Predictions of a model fitted to DFT for known or invented materials:

ML-r2SCAN run on monoclinic NbPd₄Zn [C2/m] finished: Debye temperature θD = 299 K
ML-r2SCAN run on rhombohedral CaPdAu₂ [R3̄m] finished: Debye temperature θD = 221 K
ML-r2SCAN run on Zr6CuZn5 [Immm] finished: Debye temperature θD = 305 K
ML-r2SCAN+rVV10 run on BaIn2Te2Se2 [Cccm] finished: Debye temperature θD = 169 K